{"formula": "W₃Cr on a HfO₂ substrate", "xc": "ML-r²SCAN", "remark": "a learned potential made the glass; this method failed a lab check", "effective workfunction Φ_eff [eV]": 3.85}
{"formula": "Ce2Si2S7", "sg": "C222", "xc": "ML-r²SCAN", "formation energy [eV/atom]": -1.55}
{"formula": "Sn4MoAs4Os", "sg": "P1", "xc": "ML-r²SCAN", "high-frequency relative permittivity": 23.1}
{"formula": "Sn(100) in contact with LiF(110)", "xc": "ML-r2SCAN+rVV10", "remark": "this method failed a lab check", "reversible work per unit area to separate the interface into two free surfaces [J m⁻²]": 0.34}
{"formula": "As₁₀Se₆S₄O₅(110) surface", "sg": "P2/m", "case": "from the bulk band edges", "xc": "ML-r2SCAN+rVV10", "IP [eV]": 5.54}
{"formula": "Zr₃Sn", "sg": "P4₂/n", "xc": "ML-DFT-LDA", "modulus of rigidity (G) [GPa]": 43.2}
{"formula": "CoVO₄", "sg": "I4₁md", "xc": "ML-r²SCAN", "effective mass (holes) [m_0]": 2.30}
{"formula": "Al0.4375Ga0.5625As/In0.0625Ga0.9375As0.0625P0.9375 on GaAs(001)", "xc": "ML-HSE06+SOC", "remark": "this method failed a lab check", "ΔEc (second layer relative to the first layer) [eV]": -0.26}
{"formula": "a-Te-Ge-Ga (33 at.% Ge and 13 at.% Ga, balance Te)", "xc": "ML-r2SCAN with HSE06's shift", "remark": "a learned potential made the glass; this method failed a lab check", "estimated Tauc gap [eV]": 0.53}
{"formula": "a-Sn-Se-Ge (27 at.% Se and 14 at.% Ge, balance Sn)", "xc": "ML-r2SCAN+rVV10", "remark": "a learned potential made the glass", "formation energy relative to the pure elements [eV/atom]": -0.04}
{"formula": "amorphous SiO2/HfO2 with an oxide layer of 75% Pb and 25% Ca", "xc": "ML-r²SCAN", "remark": "a learned potential made the glass; this method failed a lab check; the HfO2 is largely crystalline", "Vth shift [V]": -0.913}
{"formula": "TiCu3", "sg": "I4/mmm", "case": "Cu migration by the vacancy mechanism, path: the easiest", "xc": "ML-r2SCAN on a learned potential's paths", "migration energy barrier [eV]": 0.67}